Task: estimate the ML-r2SCAN+rVV10 result for Cs3Na3Si2Se7 [P21/m].
Answer: shear modulus 9.5 GPa

Task: estimate the ML-r2SCAN+rVV10 result for SrLa9Y2Te12 [I4/m, tetragonal].
Answer: shear modulus 25.8 GPa

Task: estimate the ML-DFT-r2SCAN result for Ti5AgSn3 [P6_3/mcm, hexagonal].
Answer: shear modulus 64 GPa

Task: estimate the ML-r2SCAN+rVV10 result for Ru2LiAs [Cmcm, orthorhombic].
Answer: shear modulus 76 GPa

Task: estimate the ML-r2SCAN+rVV10 result for Ba2Y5Ni2Te10 [C2/m, monoclinic].
Answer: shear modulus 23.6 GPa

Task: estimate the ML-DFT-r2SCAN result for Cr7ReN16 [P-6m2].
Answer: shear modulus 245 GPa

Task: estimate the ML-DFT-r2SCAN result for Cd6SiS2 [I4mm].
Answer: shear modulus 15.9 GPa

Q: What does ML-DFT-r2SCAN give for Ba2SrWO6 [P321]?
A: The shear modulus is 40.4 GPa.

Task: estimate the ML-DFT-PBEsol result for Fe2Ni4As3S9 [Cmm2, orthorhombic].
Answer: shear modulus 56 GPa

Task: estimate the ML-DFT-r2SCAN result for RbLa7 [R3m, rhombohedral].
Answer: shear modulus 10.5 GPa

Q: What does ML-DFT-r2SCAN give for AlCo2Ni15B2 [Cm, monoclinic]?
A: The shear modulus is 87 GPa.

Task: estimate the ML-r2SCAN+rVV10 result for PrVHfN3 [Imm2].
Answer: shear modulus 137 GPa